Estimates from a network trained on simulations for known or invented materials (not simulated directly)

Formula; Space group; System; Functional; Result
ReSi on 4H-SiC(000-1); -; -; ML-r²SCAN; interfacial energy γ 1.9 J m-2
Th2Mg17; R-3m; (0001) surface; ML-r²SCAN; surface energy 0.9 J m-2